These calculated values have been blurred a little, so none is exact

## cubic C (Fd-3m), Si on a lattice site paired with Sn on a lattice site
approximate hybrid DFT (HSE06) results
pairing energy for Si_C⁰ + Sn_C⁰ + h⁺ -> (Si_C–Sn_C)⁺ (> 0 is attractive): -1.7 eV

## monoclinic HfO2, substitutional Nb on the Hf site paired with a F interstitial
approximate hybrid DFT (HSE06) results
remark: Nb_Hf–F_i can rearrange into a lower defect; the host may rearrange around F_i(0); F_i can rearrange into a lower defect
pairing energy for Nb_Hf⁺ + F_i⁰ -> (Nb_Hf–F_i)⁺ (> 0 is attractive): 0.01 eV

## monoclinic ZrO2 (P21/c), Hf on Zr's site next to N on O's site
approximate hybrid DFT (HSE06) results
pairing energy for Fermi energy at the conduction band edge (> 0 is attractive): -0.37 eV

## h-BN (P63/mmc), O on N's site next to a vacancy of B
approximate hybrid DFT (HSE06) results
remark: v_B(-3) may not be converged; v_B can rearrange into a lower defect
pairing energy for O_N⁺ + V_B³⁻ -> (O_N–V_B)²⁻ (> 0 is attractive): 5.55 eV